All values below are estimates from a machine-learned model of what the named method would give, not calculations or measurements. Some random noise has been added.

Method: ML-r2SCAN; property: segregation energy (dopant energy at the best interface site minus that inside the semiconductor); structure: S on the Si sublattice at the interface that Si(111) forms with PtGa2 (fluorite type) (remark: an idealized interface); value: -2.34 eV.
For an extra Sc atom between lattice sites at the Ge(111) face beneath a layer of Be (remark: an idealized interface), the ML-r2SCAN segregation energy per atom (most stable interface position minus a position inside the semiconductor) is -1.6 eV.
As for an interstitial H atom located at the Ge(110)/ZrSi (FeB type) boundary (remark: an idealized interface), the interface segregation energy with ML-r2SCAN comes out at -1.53 eV.
The ML-r2SCAN prediction for the segregation energy (best interface site versus semiconductor bulk, negative values favour pile-up) of the Zr interstitial at the junction of amorphous In0.9P0.1O1.6 and Si(001) (remark: an idealized interface; a learned potential made the glass) is about -3.7 eV.
In ML-r2SCAN, the bulk-to-interface segregation energy associated with the PtPb4/Ge(111) interface with vanadium at an interstitial site (remark: an idealized interface) is -1.89 eV.
System: an interface between NiGe and Si(001) containing substitutional In (remark: an idealized interface); functional: ML-r2SCAN; best-site segregation energy: -1.1 eV.
The ML-r2SCAN prediction for the dopant segregation energy (positive if the dopant prefers the semiconductor interior to every interface site) of one Bi atom in place of a host Si atom at the junction of LaIr2 and Si(110) (remark: an idealized interface) is -1.5 eV.
